Wherever a method is named below, the value is a machine-learned estimate of what it would give, not a calculation or measurement. Some random noise has been added.

In surrogate r2SCAN, the work of separation after relaxation associated with the V(110)-on-bixbyite-type Y2O3(110) interface carrying N impurities at 8.8e14 cm⁻² (remark: not checked against measurements) is 1.21 J/m².
Surrogate r2SCAN+rVV10 puts the relaxed separation work (lower of the values for leaving the impurity on the film or on the substrate) for a layer of Ru(0001) on a substrate of SrO(001) (rock salt structure) with P at 10.8 atoms per nm² sandwiched between them (remark: this method failed a lab check: a work of adhesion's change between two substrates) at 0.9 J/m².
In the surrogate r2SCAN description of Pt(001) in contact with HfO2(-111) (baddeleyite structure) across an interface containing Cl at a coverage of 0.94 ML (remark: not checked against measurements), the relaxed work of separation (cost per unit area of detaching the film, with the impurity on the more favourable face) is 0.6 J/m².
Within the surrogate r2SCAN+rVV10 approximation, the relaxed work of separation for the interface between Ir(001) and LiYF4(112) (scheelite structure) containing 2.1 C atoms per square nanometre (remark: this method failed a lab check: a work of adhesion's change between two substrates) takes the value 0.49 J/m2.
